a (1 1 0)-oriented BPd surface (#141) was studied in ML-RPBE, where its CO adsorption energy (RPBE) equals -0.82 eV.
C2H5CuO4As (#14) was studied in ML-r²SCAN+rVV10, where its predicted E_gap equals 1.76 eV.
MoReS2Se2 (#187) was studied in ML-r²SCAN+rVV10, where its predicted E_gap equals 0.72 eV.
Ba (110) on top of CuAl2-structured Ni2B (101) was studied in ML-r²SCAN+rVV10 (remark: this method failed a lab check), where its reversible work per unit area to separate the interface into two free surfaces equals 2.38 J/m2.
Within ML-r2SCAN, IrZr (#62) is found to have a B0 of 188 GPa.
Within an ML model of a dielectric-dependent hybrid + SOC, the junction between β-Al0.25Ga1.75O3 and β-Al0.75In0.5Ga0.75O3, pseudomorphic on β-In2O3(−201) (remark: this method failed a lab check) is found to have a CBO (β-Al0.75In0.5Ga0.75O3 − β-Al0.25Ga1.75O3) of 0.25 eV.
Within ML-r²SCAN+rVV10 with HSE06 band edges, a film of trigonal La2O2S (0001) on rhombohedral MgCO3 (10-14) is found to have a VBO (La2O2S − MgCO3) of 2.24 eV.
Within ML-r²SCAN+rVV10, 1L-SnSe2 supported on Os (10-10) is found to have a work per unit area to rigidly separate the interface of 5.81 J/m2.
Within ML-r2SCAN, a dilute W dopant in 3C-Ag is found to have an impurity solution energy relative to its pure element of 3.40 eV.
Within ML-r²SCAN+rVV10 with HSE06 band edges, orthorhombic CuSe2 (010)/orthorhombic SrCO3 (101) (remark: this method failed a lab check) is found to have an electron injection barrier of 4.51 eV.
Within ML-r²SCAN+rVV10, F3NY2 (#12) is found to have an electron band mass of 1.10 mₑ.
Pnma MoGe2(001) on P4/mmm TlAlF4(001) was studied in ML-r²SCAN+rVV10 with HSE06 band edges (remark: this method failed a lab check), where its electron injection barrier equals 1.78 eV.
a film of trigonal CaZn2As2 (10-11) on cubic Ge (110) was studied in ML-r²SCAN+rVV10 with HSE06 band edges, where its VBO (CaZn2As2 − Ge) equals -0.16 eV.
Within ML-r²SCAN+rVV10 with HSE06 band edges, monoclinic TaAs2 (10-1)/tetragonal InGaP2 (112) [zincblende (110)] (remark: this method failed a lab check) is found to have an electron injection barrier of 0.91 eV.
Within an ML model of a dielectric-dependent hybrid + SOC, the junction between SrTi0.25Ge0.75O3 and NaSbO3, pseudomorphic on K0.5Ag0.5TaO3(001) (remark: this method failed a lab check) is found to have a VBO (SrTi0.25Ge0.75O3 − NaSbO3) of 0.86 eV.
LiScO2 (Fd-3m) was studied in ML-r²SCAN+rVV10, where its shear elastic modulus equals 84 GPa.